The numbers that follow are not calculations or measurements: all are machine-learned estimates of what the specified method would give. Some random noise has been added.

Result for a defect pair of a germanium substitutional on silicon and a bromine substitutional on nitrogen in β-Si3N4 (P63/m, hexagonal), ML-estimated HSE06 hybrid DFT level, binding energy (positive if they attract) (between neutral defects): 1.6 eV.
Checked the ML-estimated r2SCAN meta-GGA segregation energy per dopant atom for one Nb atom in an interstitial position at the interface of germanium(111) with an overlayer of Pt3Si (remark: an idealized interface) and got about -3.1 eV.
In this work, the relaxed interfacial work of separation for the tin(100)/tantalum nitride (10-10) (tungsten carbide type) interface with C impurities at 1.3e15 cm⁻² (remark: not checked against measurements) at the ML-estimated r2SCAN meta-GGA level is 0.3 J m⁻².
With ML-estimated r2SCAN meta-GGA, the interfacial segregation energy (energy at the preferred interface site, taking the semiconductor interior as zero) for P on the Si sublattice at the interface that silicon(001) forms with Hf2La2O7 (remark: an idealized interface; a learned potential made the glass) is about -0.3 eV.
Here the interfacial work of separation for the rhenium(0001)/rock salt-type titanium carbide (110) boundary decorated with 1.1e15 H atoms per square centimetre (remark: not checked against measurements) is given by ML-estimated r2SCAN meta-GGA as about 3.2 J m⁻².
The predicted association energy (neutral defects, positive = bound) for Au on Si's site next to In on Ge's site in zinc-blende SiGe (F-43m, an ordered alloy), using ML-estimated HSE06 hybrid DFT, is 0.9 eV.
At the ML-estimated r2SCAN meta-GGA level, the relaxed film-substrate work of separation for a layer of cobalt(0001) on a substrate of delafossite-type PtCoO2(01-12) with B at a coverage of 1/3 ML sandwiched between them (remark: not checked against measurements) is 2.8 J m⁻².
The binding energy of the complex for neutral pair from neutral constituents (positive = bound) for Cl on Si's site next to Li on Si's site in diamond cubic Si (Fd-3m), according to ML-estimated HSE06 hybrid DFT, is about 3.16 eV.
Note that the ML-estimated r2SCAN meta-GGA dopant segregation energy (positive if the dopant prefers the semiconductor interior to every interface site) for the Zn_i defect at the junction of indium and SiGe(001) (remark: an idealized interface) is -2.20 eV.
With exchange and correlation described by ML-estimated r2SCAN meta-GGA, the segregation energy (dopant energy at the best interface site minus that inside the semiconductor) for the platinum digermanide (CaCl2 type)/silicon(001) heterointerface hosting one Al atom in an interstitial position (remark: an idealized interface) is -2.98 eV.
The ML-estimated HSE06 hybrid DFT data give the interstitial binding energy (relative to the existing neutral cluster and a distant neutral interstitial, positive if bound) for the vacancy-dopant cluster Be3V in diamond-cubic Ge with the Ru_i defect attached as 2.1 eV.
We consider one Sc atom in an interstitial position at the interface that silicon(001) forms with erbium (hcp) (remark: an idealized interface), for which the ML-estimated r2SCAN meta-GGA interfacial dopant segregation energy is -1.5 eV.
With ML-estimated HSE06 hybrid DFT, the pair binding energy (neutral defects, positive means attraction) for an Ag–Cr defect pair (Ag$_\text{i}$–Cr$_\text{i}$) in monoclinic ZnGaInO$_4$ (P2/m, no. 10, chemically ordered alloy) is 0.4 eV.
ML-estimated r2SCAN meta-GGA puts the interfacial segregation energy (energy at the preferred interface site, taking the semiconductor interior as zero) for Nb at an interstitial site at an interface site in the molybdenum (bcc)/germanium(001) stack (remark: an idealized interface) at -2.3 eV.
For the vacancy-centred MgS2V cluster in silicon (remark: all defects neutral), the total binding energy at the ML-estimated HSE06 hybrid DFT level of theory is 7.4 eV.
Note on the ruthenium(0001)/B-terminated aluminium diboride-type zirconium diboride (0001) junction incorporating Ti at a dose of 7.7e14 cm^-2 (remark: this method has passed no lab check, and failed one on pairs that react): work of separation (relaxed, with the impurity staying on whichever surface gives the lower energy) with ML-estimated r2SCAN+rVV10 is 5.0 J m⁻².
